Surrogate-model predictions

According to surrogate r2SCAN+rVV10, Fm-3m YP(100) on P-43m Cu3TaS4(100) (remark: this method failed a lab check: work of separation) has a work of separation of 1.14 J/m².
According to surrogate r2SCAN+rVV10, the V5Si3 (100) [I4/mcm]/NiTe2 (0001) [P-3m1] interface has a work of separation of 2.75 J/m².
According to surrogate r2SCAN+rVV10, P63/mmc AuSn(10-11) on Cmc21 Ag2GeS3(110) (remark: this method failed a lab check: work of separation) has a work of separation of 0.88 J/m².
At the surrogate r2SCAN+rVV10 level, the TiH2 (101) [I4/mmm]/HfO2 (10-1) [P21/c] interface (remark: this method failed a lab check: work of separation) shows a work of separation of 1.35 J/m².
At the surrogate r2SCAN+rVV10 level, the LaZn (110) [Pm-3m]/Pb (111) [Fm-3m] interface shows a work of separation of 1.49 J/m².
At the surrogate r2SCAN+rVV10 level, the CuAl2 (110) [I4/mcm]/Rh (100) [Fm-3m] interface shows a work of separation of 5.47 J/m².
According to surrogate r2SCAN+rVV10, TiN (001) on C54-type TiSi2 (001) (remark: this method has passed no lab check, and failed one on pairs that react) has a work of separation of 1.94 J/m².
According to surrogate r2SCAN+rVV10, I4/mcm W2B(001) on Pm-3m Sr3SnO(100) has a work of separation of 2.3 J/m².
According to surrogate r2SCAN+rVV10, Fm-3m BaF2(110) on R-3m TlBiTe2(10-14) has a work of separation of 0.43 J/m².
At the surrogate r2SCAN+rVV10 level, the CoSi2 (110) [Fm-3m]/Cu2ZnGeSe4 (001) [I-42m] interface (remark: this method failed a lab check: work of separation) shows a work of separation of 0.96 J/m².
At the surrogate r2SCAN+rVV10 level, the ScNi2 (111) [Fd-3m]/LaSe (100) [Fm-3m] interface shows a work of separation of 2.18 J/m².
According to surrogate r2SCAN+rVV10, the FeNi3 (100) [Pm-3m]/Co2B (211) [I4/mcm] interface has a work of separation of 4.6 J/m².